compound  symmetry  system  functional  unrelaxed E_form [eV]
monoclinic Sc3NiIn3  C2/m  neutral vacant Ni site (Va_Ni), nickel chemical potential at its upper limit  ML-DFT-r2SCAN  1.3
YPdGe  P213  neutral Pd vacancy, Pd-rich  ML-DFT-r2SCAN  2.0
TiSn3O8  P1  neutral Sn vacancy, Sn-rich  ML-r²SCAN+rVV10  13
Ti3Bi2S2  R-3m  neutral S vacancy, S-rich  ML-DFT-r2SCAN  4.2
monoclinic Yb2InYP4  P2/m  neutral vacant P site (Va_P), phosphorus chemical potential at its upper limit  ML-DFT-r2SCAN  2.1
rhombohedral HfO3P4  R3m  neutral vacant O site (Va_O), oxygen chemical potential at its upper limit  ML-DFT-r2SCAN  5
monoclinic BaSr2Ti3P6O24  C2/c  neutral vacant Ti site (Va_Ti), titanium chemical potential at its upper limit  ML-DFT-r2SCAN  18
In3AlP4  I-42m  neutral Al vacancy, Al-rich  ML-r²SCAN+rVV10  5
tetragonal Lu2CN  P4/mmm  neutral vacant Lu site (Va_Lu), lutetium chemical potential at its upper limit  ML-DFT-r2SCAN  7
triclinic CsPt(SO4)2  P-1  neutral vacant Pt site (Va_Pt), platinum chemical potential at its upper limit  ML-DFT-r2SCAN  4.7
tetragonal SrCo2Sb2  I4/mmm  neutral vacant Co site (Va_Co), cobalt chemical potential at its upper limit  ML-DFT-r2SCAN  0.51
monoclinic Ca2Ta2O7  P2_1  neutral vacant O site (Va_O), oxygen chemical potential at its upper limit  ML-DFT-r2SCAN  7
tetragonal TcIn3  P4_2/mnm  neutral vacant In site (Va_In), indium chemical potential at its upper limit  ML-DFT-r2SCAN  2.7
rhombohedral Zr2Tl4C5  R-3m  neutral vacant C site (Va_C), carbon chemical potential at its upper limit  ML-DFT-r2SCAN  1.0
monoclinic Y6Ge2TeS3  C2/m  neutral vacant Ge site (Va_Ge), germanium chemical potential at its upper limit  ML-DFT-r2SCAN  3.0
monoclinic Sc12Fe12Co11Rh5  C2/m  neutral vacant Rh site (Va_Rh), rhodium chemical potential at its upper limit  ML-DFT-r2SCAN  2.3
Zn3Pa2Se8  C2/m  neutral Se vacancy, Se-rich  ML-r²SCAN+rVV10  3.0
monoclinic Cs2ScPt4O10F  P2_1/m  neutral vacant F site (Va_F), fluorine chemical potential at its upper limit  ML-DFT-r2SCAN  4.0
hexagonal Ti6FeAs2  P-62m  neutral vacant Ti site (Va_Ti), titanium chemical potential at its upper limit  ML-DFT-r2SCAN  2.7
orthorhombic Be2HfO4  C222  neutral vacant O site (Va_O), oxygen chemical potential at its upper limit  ML-DFT-r2SCAN  7
tetragonal La2IrLi3Ge4  P-4m2  neutral vacant Ge site (Va_Ge), germanium chemical potential at its upper limit  ML-DFT-r2SCAN  1.5
tetragonal GdNb5O14  P4_2  neutral vacant O site (Va_O), oxygen chemical potential at its upper limit  ML-DFT-r2SCAN  6
cubic Na2RhIn  F-43m  neutral vacant Na site (Va_Na), sodium chemical potential at its upper limit  ML-DFT-r2SCAN  0.9
hexagonal MnPd3  P6_3/mmc  neutral vacant Mn site (Va_Mn), manganese chemical potential at its upper limit  ML-DFT-r2SCAN  2.5
triclinic Yb4Zr3O12  P-1  neutral vacant Yb site (Va_Yb), ytterbium chemical potential at its upper limit  ML-DFT-r2SCAN  12
Cu2CdGeO4  I-42m  neutral O vacancy, O-rich  ML-DFT-r2SCAN  3.7
cubic Co4(SO4)Te  P2_13  neutral vacant Te site (Va_Te), tellurium chemical potential at its upper limit  ML-DFT-r2SCAN  2.5
triclinic Hg2UO2(VO4)2  P-1  neutral vacant vanadium site (Va_V), vanadium chemical potential at its upper limit  ML-DFT-r2SCAN  18
tetragonal FeSe  P4/nmm  neutral vacant Fe site (Va_Fe), iron chemical potential at its upper limit  ML-r²SCAN+rVV10  0.9
orthorhombic YGa  Cmcm  neutral vacant Ga site (Va_Ga), gallium chemical potential at its upper limit  ML-DFT-r2SCAN  2.5
cubic TaFe2  Fd-3m  neutral vacant Fe site (Va_Fe), iron chemical potential at its upper limit  ML-DFT-r2SCAN  2.8
BaIn(BS3)F2  P63/m  neutral F vacancy, F-rich  ML-DFT-r2SCAN  6